Estimates, from a fitted model

Columns: ML-estimated band gap [eV]; ML-estimated enthalpy of formation from the elements [eV/atom]; ML-estimated Young's modulus [gigapascals]; ML-estimated Debye temperature [K]; ML-estimated static relative permittivity
Tl5.7Ag0.3CuTe2O10 = 2.15 -0.95 53 196 21.2
BiHSeS = 1.09 -0.24 36.0 172 40.0
YLu0.99Mn0.01O3 = 5.19 -3.92 196 436 16.1
GaNd4.99La0.01O9 = 4.98 -3.52 145 390 17.2
Tl2SnAs2S5.4Se0.6 = 1.65 -0.35 33.0 177 29.7
BaMn2As1.6P0.4 = 0.79 -0.86 76 269 21.3
Na2WSeO6 = 4.34 -1.85 58 306 8.4
K0.2Na0.8InTe2 [I4/mcm] = 1.64 -0.71 29.0 153 17.0